Machine-learning estimates, not calculations

We ran ML-estimated HSE06 on the nitrogen–cobalt complex (N(i)–Co(i)) in 4H-silicon carbide and found that its binding energy of the complex for neutral pair from neutral constituents (energy cost of separating the pair) is 2.37 eV.
When interstitial Cr next to interstitial N in monoclinic ZrO2 in P21/c is calculated with ML-HSE06, the binding energy of the complex for (Cr(i)–N(i))[+] from Cr(i)[2+] + N(i)[-] (energy cost of separating the pair) is 1.54 eV.
When the cobalt–molybdenum complex (Co(i)–Mo(Ga)) in β-gallium oxide is calculated with surrogate HSE06, the binding energy of the complex for Fermi level in the middle of the gap (energy cost of separating the pair) is -0.78 eV.
We ran ML-predicted HSE06 on the antimony–niobium complex (SbIn–NbIn) in IGZO in P2/m (chemically ordered alloy) and found that its binding energy of the complex for Fermi level in the middle of the gap (energy cost of separating the pair) is -1.03 eV.
When C on Hf's site next to Ta on Hf's site in monoclinic HfO2 in P21/c is calculated with ML-predicted HSE06, the binding energy of the complex for (C(Hf)–Ta(Hf))[5-] from C(Hf)[4-] + Ta(Hf)[-] (energy cost of separating the pair) is 0.51 eV.
We ran ML-predicted HSE06 on Mg on Mo's site next to Se on S's site in 2H-MoS2 in P63/mmc and found that its binding energy of the complex for (Mg(Mo)–Se(S))[-] from Mg(Mo)[-] + Se(S)[0] (energy cost of separating the pair) is 0.18 eV.
We ran ML-HSE06 on the molybdenum–hafnium complex (MoAl–HfAl) in wurtzite aluminum nitride and found that its binding energy of the complex for (Hf(Al)–Mo(Al))[0] from Hf(Al)[+] + Mo(Al)[-] (energy cost of separating the pair) is 1.17 eV.
We ran estimated HSE06 on the gallium–carbon complex (GaN–CN) in β-silicon nitride in P63/m and found that its binding energy of the complex for (C(N)–Ga(N))[3-] from C(N)[-] + Ga(N)[2-] (energy cost of separating the pair) is -0.68 eV.
We ran surrogate HSE06 on the manganese–fluorine complex (Mn(i)–F(i)) in diamond cubic silicon in Fd-3m and found that its binding energy of the complex for (F(i)–Mn(i))[2+] from F(i)[+] + Mn(i)[+] (energy cost of separating the pair) is 0.39 eV.
We ran ML-estimated HSE06 on the sodium–potassium complex (Na(i)–K(i)) in α-quartz silica and found that its binding energy of the complex for Fermi level at the conduction band minimum (energy cost of separating the pair) is -0.07 eV.
When N on O's site next to interstitial O in HfZrO4 in Pc (an ordered alloy) is calculated with ML-HSE06, the binding energy of the complex for (N(O)–O(i))[5+] from N(O)[5+] + O(i)[0] (energy cost of separating the pair) is 2.27 eV.